crystal; space group; functional; result
Ti2WC3; C2/m; ML-r2SCAN; predicted bandgap 0.0 eV
ScRuIn; #63; ML-r2SCAN; E_form -0.5 eV/atom